Surrogate-model predictions

crystal & symmetry & system & functional & remark & result \\
\hline
α-Al2O3 & - & nearest-neighbor pair of a F interstitial and Sn replacing an Al atom & estimated HSE06 & - & binding energy (attraction positive) for Sn_Al(+1) + F_i(+1) → Sn_Al–F_i(+2) -0.3 eV \\
wurtzite AlN & P63mc & nearest-neighbor pair of interstitial Ni and Zn at an Al site & ML-HSE06 & shallow levels aren't counted & transition level above valence band (+1/0) 1.84 eV \\
Hf0.5Zr0.5O2 in hafnia's polar orthorhombic form, with Hf and Zr in alternate (001) planes & - & first-neighbour pair formed by a single W atom replacing Zr and N on the O sublattice & estimated HSE06 & - & binding energy associated with N_O(-1) + W_Zr(+1) → N_O–W_Zr(0) 0.82 eV \\
InP & F-43m & Pd migration by the interstitial mechanism, zinc-blende, charge +1 & ML-predicted HSE06 & - & long-range migration barrier 0.48 eV \\
wurtzite BeO & P63mc & one F atom in place of a host O atom with a single Y atom replacing Be as its nearest neighbour & ML-HSE06 & shallow levels aren't counted & -2/-3 thermodynamic level (from VBM) 9.41 eV \\
monoclinic ZrO2 & - & one Mo atom in place of a host Zr atom directly beside Zr on the O sublattice & surrogate HSE06 & - & binding energy of the complex formed via Mo_Zr(+1) + Zr_O(+3) → Mo_Zr–Zr_O(+4) 1.03 eV \\
m-HfO2 & - & substitutional Be on the Hf sublattice beside a Be atom occupying a Hf site & ML-estimated HSE06 & shallow levels aren't counted & transition level for -1/-2 relative to the VBM 1.74 eV \\
β-Ga2O3 & - & extra, interstitial C atom paired with a Cu interstitial & ML-predicted HSE06 & - & complex binding energy with E_F at the host's own trapped hole's level -1.12 eV \\
MgO & Fm-3m & Cl on interstitial sites in charge state +1, rock-salt & ML-r2SCAN & - & migration barrier 1.43 eV \\
α-quartz SiO2 & - & beryllium on the silicon site beside aluminum in place of one silicon atom & ML-estimated HSE06 & - & binding energy, neutral complex from neutral partners 1.42 eV \\
fluorite CaF2 & - & Cd on Ca's site next to Sc on Ca's site & estimated HSE06 & shallow levels aren't counted & -2/-3 thermodynamic level (from VBM) 9.38 eV \\
4H-SiC & P63mc & first-neighbour pair formed by one Cl atom in an interstitial position and one Au atom in place of a host Si atom & ML-HSE06 & - & neutral complex dissociation energy 3.79 eV \\